# A fitted model's guesses for possibly hypothetical materials (not calculations)

When C18H8BrClF2O3 [P-1] is calculated with ML-r2SCAN+rVV10, the electron effective mass is 7 m0.
We ran ML-r2SCAN+U on Ca2O6RhSn [P21/c] and found that its electron effective mass is 10 m0.
We ran ML-r2SCAN+rVV10 on NaTlTiI6 [P312] and found that its electron effective mass is 3 m0.
We ran ML-r2SCAN+rVV10 on Ca2F8NaPu [P2/m] and found that its electron effective mass is 27 m0.
When InO8TaTe2 [F-43m] is calculated with ML-r2SCAN, the electron effective mass is 1.2 m0.
When NaNbO8V2 [P-1] is calculated with ML-r2SCAN, the electron effective mass is 3 m0.
We ran ML-r2SCAN on K2Mo2O7 [Ama2] and found that its electron effective mass is 7 m0.
We ran ML-HSE06 on Lu2NiO2S2 [P3m1] and found that its electron effective mass is 2.3 m0.